Predictions of a model fitted to DFT (not simulated directly):

When Ca2BiBr in I41/amd, #141 is calculated with ML-r2SCAN meta-GGA, the shear elastic modulus is 18.9 GPa.

We ran ML-r2SCAN+rVV10 on Pd3CuSb8 in P4/nmm and found that its shear elastic modulus is 28.3 GPa.

When Ag3NiNbO5 in C2/m, #12 is calculated with ML-r2SCAN+U, the shear elastic modulus is 28.3 GPa.

When Mn2Au5Al in P4/mmm, #123 is calculated with ML-r2SCAN meta-GGA, the shear elastic modulus is 28.5 GPa.